# Properties predicted by machine learning for real and hypothetical materials

Calculations on the PbSe(100) (Fm-3m)/Si(111) (Fd-3m) heterojunction, fit 3 with ML-r²SCAN+rVV10 with HSE06 band edges yield a valence band offset ΔEv (positive if lower in Si) of 0.16 eV.

Calculations on the LiZnP(110) (F-43m)/Y3TaO7(010) (C2221) heterojunction with ML-r²SCAN+rVV10 with HSE06 band edges yield a valence band offset ΔEv (positive if lower in Y3TaO7) of 2.70 eV.

Calculations on the Zr3GeO8(101) (I-42m)/Si(100) (Fd-3m) heterojunction, fit 2 with ML-r²SCAN+rVV10 with HSE06 band edges yield a valence band offset ΔEv (positive if lower in Si) of -3.81 eV.

Calculations on the Cs2PbCl6(110) (Fm-3m)/WSe2(0001) (P63/mmc) heterojunction, fit 2 with ML-r²SCAN+rVV10 with HSE06 band edges yield a valence band offset ΔEv (positive if lower in WSe2) of -2.36 eV.

With ML-r²SCAN+rVV10 with HSE06 band edges, we obtain for the PtS2(0001) (P-3m1)/RbSmO2(10-14) (R-3m) heterojunction (remark: 4f levels left out) a valence band offset ΔEv (positive if lower in RbSmO2) of 0.00 eV.

Calculations on the PbF2(111) (Fm-3m)/CdZnTe2(001) (P-4m2) [zincblende (100)] heterojunction with ML-r²SCAN+rVV10 with HSE06 band edges yield a valence band offset ΔEv (positive if lower in CdZnTe2) of -2.99 eV.

Calculations on Fm-3m BaSe(100) on Fm-3m SrSe(100) with ML-r²SCAN+rVV10 with HSE06 band edges yield a valence band offset ΔEv (positive if lower in SrSe) of -0.01 eV.

Calculations on Fm-3m SrTe(100) on R-3c InF3(0001) with ML-r²SCAN+rVV10 with HSE06 band edges yield a valence band offset ΔEv (positive if lower in InF3) of 5.48 eV.